Estimates for ideal, clean interfaces

| Compound | Functional | Remark | Work of separation [J/m²] |
|---|---|---|---|
| tetragonal TaRu(101) deposited on cubic KCl(100) | estimated r2SCAN+rVV10 | this method failed a lab check: work of separation | 0.72 |
| P63/mmc Cd(10-11) on Pnma TiB(001) | estimated r2SCAN+rVV10 | - | 2.59 |
| Pcca BiGaO3(100) on Pnma Sr3GeO(010) | estimated r2SCAN+rVV10 | - | 1.51 |
| B2 NdCd(100) deposited on cubic BaZrO3(100) | estimated r2SCAN+rVV10 | this method failed a lab check: work of separation | 1.68 |